* CeZnSn [C2/c]: ML-r²SCAN reflectance (dip in reflectance) 45.2 %